## InSe(0001) [P6₃/mmc] on RuO₂(100)
ML-r²SCAN+rVV10 results
shortest interatomic distance across the interface: 3.01 angstrom

## Pb(111) on BaO₂H₂(001)
ML-r²SCAN+rVV10 results
shortest interatomic distance across the interface: 2.54 angstrom

## Fm-3m Ag(110) on P63/mmc InGaO3(10-12)
ML-r²SCAN+rVV10 results
shortest interatomic distance across the interface: 2.22 angstrom

## tetragonal GeO₂(110) on PbBrF(001)
ML-r²SCAN+rVV10 results
shortest interatomic distance across the interface: 2.87 angstrom

## Pbcn FeAl3Si2(001) on Pnma SnSe(100)
ML-r²SCAN+rVV10 results
shortest interatomic distance across the interface: 2.44 angstrom

## BaAl₂Te₄(100) on HgCdO₂(100)
ML-r²SCAN+rVV10 results
shortest interatomic distance across the interface: 2.27 angstrom

## Pt(111) on ScRh₃(100)
ML-r²SCAN+rVV10 results
shortest interatomic distance across the interface: 2.66 angstrom

## SiC(110) [F4̄3m] on Bi₂Te₃(0001)
ML-r²SCAN+rVV10 results
shortest interatomic distance across the interface: 2.41 angstrom